Estimated by a model fitted to DFT

{"formula": "4H-carborundum", "case": "carbon-nickel pair (C_i–Ni_i)", "xc": "ML-predicted hybrid DFT (HSE06)", "complex binding energy for (C_i-Ni_i)^{•} from C_i^{•} + Ni_i^{×} (isolated defects minus complex) [eV]": 1.39}
{"formula": "quartz (silicon(IV) oxide)", "sg": "P3221", "case": "boron-antimony pair (B_Si–Sb_Si)", "xc": "estimated hybrid DFT (HSE06)", "complex binding energy for (B_Si-Sb_Si)′′ from B_Si′ + Sb_Si′ (isolated defects minus complex) [eV]": -0.25}
{"formula": "monoclinic HfO2", "sg": "P21/c", "case": "Sn on Hf's site next to interstitial N", "xc": "surrogate hybrid DFT (HSE06)", "complex binding energy for (Sn_Hf-N_i)^{•••} from Sn_Hf^{×} + N_i^{•••} (isolated defects minus complex) [eV]": 0.56}
{"formula": "ordered Hf0.5Zr0.5O2", "sg": "Pc", "case": "sodium-oxygen pair (Na_Zr–O_i), modeled as an ordered alloy", "xc": "estimated hybrid DFT (HSE06)", "complex binding energy for neutral pair from neutral constituents (isolated defects minus complex) [eV]": 1.73}
{"formula": "diamond (carbon)", "case": "phosphorus-sodium pair (P_C–Na_i)", "xc": "ML-estimated hybrid DFT (HSE06)", "complex binding energy for (P_C-Na_i)^{×} from P_C^{×} + Na_i^{•} + e⁻ (isolated defects minus complex) [eV]": 1.39}
{"formula": "argutite (germanium(IV) oxide)", "case": "boron-strontium pair (B_Ge–Sr_Ge)", "xc": "ML-hybrid DFT (HSE06)", "complex binding energy for p-type limit, E_F = E_v (isolated defects minus complex) [eV]": 1.62}
{"formula": "h-BN", "sg": "P63/mmc", "case": "S on N's site next to interstitial Li", "xc": "ML-predicted hybrid DFT (HSE06)", "complex binding energy for neutral pair from neutral constituents (isolated defects minus complex) [eV]": 2.12}
{"formula": "diamond cubic Si", "sg": "Fd-3m", "case": "Co on Si's site next to Sb on Si's site", "xc": "ML-estimated hybrid DFT (HSE06)", "complex binding energy for (Co_Si-Sb_Si)^{•} from Co_Si^{×} + Sb_Si^{•} (isolated defects minus complex) [eV]": 0.26}
{"formula": "sinoite (disilicon dinitride oxide)", "case": "germanium-potassium pair (Ge_Si–K_i)", "xc": "surrogate hybrid DFT (HSE06)", "complex binding energy for neutral pair from neutral constituents (isolated defects minus complex) [eV]": 1.58}
{"formula": "diamond-cubic germanium", "sg": "Fd-3m", "case": "arsenic-sodium pair (As_Ge–Na_i)", "xc": "ML-estimated hybrid DFT (HSE06)", "complex binding energy for neutral pair from neutral constituents (isolated defects minus complex) [eV]": 0.11}
{"formula": "α-aluminum(III) oxide", "case": "titanium-copper pair (Ti_Al–Cu_i)", "xc": "estimated hybrid DFT (HSE06)", "complex binding energy for (Ti_Al-Cu_i)^{•} from Ti_Al^{×} + Cu_i^{•} (isolated defects minus complex) [eV]": 0.41}
{"formula": "zinc-blende Si0.5Ge0.5", "sg": "F-43m", "case": "arsenic-silicon pair (As_Si–Si_Ge), modeled as an ordered alloy", "xc": "estimated hybrid DFT (HSE06)", "complex binding energy for (As_Si-Si_Ge)^{×} from As_Si^{•} + Si_Ge^{×} + e⁻ (isolated defects minus complex) [eV]": 0.31}
{"formula": "wurtzite gallium mononitride", "sg": "P63mc", "case": "chlorine-lithium pair (Cl_N–Li_i)", "xc": "surrogate hybrid DFT (HSE06)", "complex binding energy for (Cl_N-Li_i)^{•••} from Cl_N^{••} + Li_i^{•} (isolated defects minus complex) [eV]": -0.85}
{"formula": "rutile TiO2", "sg": "P42/mnm", "case": "Zr on Ti's site next to a vacancy of O", "xc": "ML-hybrid DFT (HSE06)", "complex binding energy for (Zr_Ti-V_O)^{•} from Zr_Ti^{×} + V_O^{•} (isolated defects minus complex) [eV]": -0.22}
{"formula": "beta-Ga2O3", "sg": "C2/m", "case": "Mg on Ga's site next to W on Ga's site", "xc": "ML-predicted hybrid DFT (HSE06)", "complex binding energy for (Mg_Ga-W_Ga)′ from Mg_Ga′ + W_Ga^{×} (isolated defects minus complex) [eV]": 0.03}
{"formula": "2H-moly disulfide", "case": "tin-titanium pair (Sn_Mo–Ti_Mo)", "xc": "surrogate hybrid DFT (HSE06)", "complex binding energy for (Sn_Mo-Ti_Mo)′ from Sn_Mo^{×} + Ti_Mo′ (isolated defects minus complex) [eV]": 0.2}
{"formula": "bixbyite diindium trioxide", "sg": "Ia-3", "case": "sodium-zirconium pair (Na_In–Zr_In)", "xc": "ML-hybrid DFT (HSE06)", "complex binding energy for E_F = E_v + E_g/2 (isolated defects minus complex) [eV]": 1.02}
{"formula": "wurtzite aluminium nitride", "case": "germanium-tungsten pair (Ge_Al–W_Al)", "xc": "ML-estimated hybrid DFT (HSE06)", "complex binding energy for n-type limit, E_F = E_c (isolated defects minus complex) [eV]": 0.45}
{"formula": "indium gallium zinc oxide", "sg": "P2/m", "case": "hafnium-silicon pair (Hf_Ga–Si_Zn), modeled as an ordered alloy", "xc": "estimated hybrid DFT (HSE06)", "complex binding energy for (Hf_Ga-Si_Zn)^{•••} from Hf_Ga^{•} + Si_Zn^{••} (isolated defects minus complex) [eV]": -0.44}
{"formula": "HfSiO4", "sg": "I41/amd", "case": "Sb on Si's site next to Ti on Si's site", "xc": "ML-hybrid DFT (HSE06)", "complex binding energy for n-type limit, E_F = E_c (isolated defects minus complex) [eV]": -0.65}
{"formula": "2H-tungsten(IV) sulfide", "sg": "P63/mmc", "case": "potassium-molybdenum pair (K_W–Mo_W)", "xc": "ML-hybrid DFT (HSE06)", "complex binding energy for neutral pair from neutral constituents (isolated defects minus complex) [eV]": 0.13}
{"formula": "periclase (magnesium monoxide)", "case": "phosphorus-chlorine pair (P_Mg–Cl_i)", "xc": "ML-estimated hybrid DFT (HSE06)", "complex binding energy for (P_Mg-Cl_i)^{•••} from P_Mg^{••} + Cl_i^{•} (isolated defects minus complex) [eV]": 0.56}
{"formula": "wurtzite ZnO", "sg": "P63mc", "case": "Ba on Zn's site next to Ga on O's site", "xc": "surrogate hybrid DFT (HSE06)", "complex binding energy for (Ba_Zn-Ga_O)′ from Ba_Zn^{×} + Ga_O′ (isolated defects minus complex) [eV]": 0.18}